Surrogate-model predictions

Within ML-predicted r²SCAN+rVV10, a Cu$_{3}$TaSe$_{4}$ (100)/SiO$_{2}$ (001) (I$\bar{4}$2d) junction is found to have a W$_{sep}$ of 0.7 J/m^2.
Within ML-predicted r²SCAN+rVV10, a Pt$_{2}$Te$_{3}$ (0001)/RbTmS$_{2}$ (0001) junction (remark: this method failed a lab check: work of separation) is found to have a W$_{sep}$ of 0.3 J/m^2.
an InNbO$_{4}$ (010)/LiTa$_{3}$O$_{8}$ (110) junction was studied in ML-predicted r²SCAN+rVV10, where its W$_{sep}$ equals 0.8 J/m^2.
Within ML-predicted r²SCAN+rVV10, a Cu (100)/YZn (111) junction is found to have a W$_{sep}$ of 2.9 J/m^2.